Bi3Ga5Se12 (Cm, No. 8) | ML-r2SCAN | cohesive energy E_c: 3.16 eV per atom
Pb2AcCl2F5 (C2/m, No. 12) | ML-r2SCAN | cohesive energy E_c: 4.59 eV per atom
Ba4HfTe7Au8 (Pmm2, No. 25) | ML-r2SCAN+rVV10 | cohesive energy E_c: 4.10 eV per atom
YNiSnGe (Cmcm, No. 63) | ML-r2SCAN | cohesive energy E_c: 4.63 eV per atom
SrMg3Rh4 (P4/mmm, No. 123) | ML-r2SCAN | cohesive energy E_c: 3.88 eV per atom
WAu3Rh (P2_1/m, No. 11) | ML-r2SCAN | cohesive energy E_c: 4.68 eV per atom
Ni2AlSn (I4, No. 79) | ML-r2SCAN | cohesive energy E_c: 4.33 eV per atom
Rh2C (P42/mnm) | ML-r2SCAN | cohesive energy E_c: 6.02 eV per atom